Machine-learning estimates, not calculations

Calculations on a defect pair of interstitial Si and Si-site Zr in alpha-quartz silica (No. 154) with ML-predicted HSE06 (remark: shallow levels aren't counted) yield a transition level ε(−1/−2) measured from the VBM of 7.78 eV.
With surrogate HSE06, we obtain for a defect pair of the Co interstitial and Si-site N in 3C-silicon carbide (remark: shallow levels aren't counted) a transition level ε(+1/0) measured from the VBM of 1.82 eV.
With estimated HSE06, we obtain for a defect pair of the Mn interstitial and interstitial Hf in o-hafnium oxide (No. 29) (remark: shallow levels aren't counted) a transition level ε(+4/+3) measured from the VBM of 3.41 eV.
With ML-predicted HSE06, we obtain for a defect pair of the Co interstitial and Zr-site Ta in monoclinic zirconia (No. 14) (remark: shallow levels aren't counted) a transition level ε(+4/+3) measured from the VBM of 1.08 eV.
With ML-predicted HSE06, we obtain for a defect pair of the Li interstitial and substitutional Bi in silicon-I (remark: shallow levels aren't counted) a transition level ε(+1/0) measured from the VBM of 0.94 eV.
With estimated HSE06, we obtain for Ca on Ga's site next to La on Ga's site in wurtzite GaN (P63mc) (remark: shallow levels aren't counted) an acceptor ionization energy (0/−1) of 0.74 eV.